These calculated values have been blurred a little, so none is exact.

Method: approximate r2SCAN; property: segregation energy from bulk Ge; structure: phosphorus occupying Ge or Si lattice sites at the interface of germanium on (001)-oriented silicon (1.69×10¹⁴ atoms/cm²); value: -0.3 eV.
For the indium–scandium complex (In_Hf–Sc_Hf) in baddeleyite-type HfO2, we find the approximate HSE06 E_b (positive if bound) for neutral defects to be about 0.56 eV.
For vacancy-mediated germanium diffusion on the aluminum sublattice in wurtzite AlN (charge state -2), approximate HSE06 gives the highest TS energy among impurity hops as about 2.9 eV.
Approximate HSE06 predicts the migration energy (E_m) for three-dimensional transport for S migration by the vacancy mechanism in C (Fd-3m, diamond-cubic, on C's site, paired with a vacancy of C, charge 0) (remark: The program warned of excitonic_instability at the lowest form or on the highest hop, so an electronic state may not be the lowest) to be about 8.18 eV.
The table lists the approximate r2SCAN (+1/0) donor level above the valence band for the oxygen–oxygen complex (O_i–O_i) in monoclinic HfO2 (remark: O_i–O_i(0) is lower with its parts further apart) as 0.2 eV.
For bismuth occupying the silicon site at the interface of GaP grown on (001)-oriented silicon (1.69×10¹⁴ atoms/cm²), the energy for Si-site substitution in the third atomic layer of Si with respect to the main interfacial site expected from approximate HSE06 is about 0.00 eV.
Question: For the carbon–molybdenum complex (C_O–Mo_In) in cubic In2O3 (remark: a level of C_O–Mo_In may be missing), what is the metastable (+4/+3) transition level above the valence band in approximate HSE06? Answer: about 1.0 eV.
According to approximate HSE06, the E_b (positive if bound) for neutral defects for the aluminum–nitrogen complex (Al_Hf–N_O) in HfZrO4 (No. 7, alloy with ordered site occupancy) equals about 1.55 eV.
For the segregation energy relative to the bulk for In substituting for Ge at the interface of amorphous Ti0.50(Si,Ge)0.50 on Si0.5Ge0.5 (plane 1, site 4, 3 Ti and 3 Si neighbors, wide sample 4), the approximate HSE06 + SOC value is about -1.1 eV.
Entry for P for Si in plane 2 (site 4, with 1 Ni, 2 Ge and 2 Si as neighbours) at a contact of amorphous Ni0.50(Si,Ge)0.50 on Si0.5Ge0.5, sample 4: approximate r2SCAN (VASP, relaxed) ΔΦ_Bn = -0.18 eV.
Property: highest TS energy among impurity hops; system: Nb migration by the vacancy mechanism in HfO2 (P21/c, monoclinic, on Hf's site, paired with a vacancy of Hf, charge -3); approximate r2SCAN value: about 3.20 eV.
If approximate HSE06 is used for Ca on Y's site next to interstitial H in cubic Y2O3 (Ia-3), the resulting E_b (positive if bound) for Ca_Y^{-1} + H_i^{+1} -> (Ca_Y–H_i)^{0} is about 0.36 eV.
Density functional theory with approximate r2SCAN puts the migration energy along [0 1 0] for vanadium migration by the interstitial mechanism in Al2O3 (C2/m, θ-phase, charge +2, unpaired electrons: 3) (remark: r2SCAN's barrier changed by +0.36 eV from the smaller supercell to the larger, so it may not be converged in the cell's size; By the program's test, r2SCAN's top is a crossing of two electronic states, and not a smooth saddle) at about 0.8 eV.
Within the approximate r2SCAN approximation, the lowest calculated energy vs. the NN pair (charge -2, separation 4.56 Å) for the silver–lithium complex (Ag_Zn–Li_Zn) in wurtzite ZnO (No. 186) takes the value -0.04 eV.
With exchange and correlation described by approximate r2SCAN+rVV10, the ideal work of separation (unrelaxed) for antimonene monolayer on a Ru(0001) electrode is about 1.55 J m-2.
Applied to monolayer PtTeS stacked on monolayer MoSeS, approximate r2SCAN+rVV10 with HSE06 band edges gives the conduction band lineup (PtTeS measured from MoSeS) as about -0.78 eV.
